# Learned estimates of DFT results

orthorhombic Ba₂SrAl₂N₄ (101̄) in Pnna / ML-DFT (r2SCAN) / ionisation energy: 1.69 eV
rhombohedral La₄Ti₂TcO₁₂ in R3̄ / ML-r2SCAN+U / formation energy: -3.43 eV/atom